Approximate values from a learned model for materials that may not exist:

ZnIn2SiAs4 (I-42m) by ML-DFT-HSE06 → predicted smallest direct gap 1.16 eV
Au4RuTeBr4 (I4/m) by ML-DFT-HSE06 → predicted smallest direct gap 1.91 eV
Zn7AlOF15 (Pmm2) by ML-DFT-HSE06 → predicted smallest direct gap 4.66 eV
TaBSe4 (Pna2_1) by ML-DFT-HSE06 → predicted smallest direct gap 1.19 eV
Na2SrOsO4 (I-4) by ML-DFT-HSE06 → predicted smallest direct gap 2.20 eV
Ba2NaTmIn2Se7 (Cmc21) by ML-DFT-HSE06 (remark: 4f levels left out) → predicted smallest direct gap 2.32 eV
ScGa2InS6 (C2/c) by ML-DFT-HSE06 → predicted smallest direct gap 2.35 eV
Ba2TiSiP4 (C2/m) by ML-HSEsol → predicted smallest direct gap 0.97 eV
CaZnSeS (P3m1) by ML-r²SCAN+rVV10 → predicted smallest direct gap 2.16 eV
Cs2LuBiTe4 (P321) by ML-r²SCAN+rVV10 → predicted smallest direct gap 1.80 eV
Ra2Ca6Y6Si8S15O18 (P2_1/c) by ML-DFT-r2SCAN → predicted smallest direct gap 3.54 eV
Tl2PoO3 (Pban) by ML-DFT-HSE06 → predicted smallest direct gap 2.47 eV
LiZnI3 (Cmc2_1) by ML-r²SCAN+rVV10 → predicted smallest direct gap 3.56 eV
Cs2Ca3Cl8 (C2/m) by ML-r²SCAN+rVV10 → predicted smallest direct gap 5.92 eV
Ba5In8Mg4O21 (I4/m) by ML-DFT-r2SCAN → predicted smallest direct gap 2.45 eV
HgReCl6 (R-3) by ML-DFT-HSE06 → predicted smallest direct gap 2.50 eV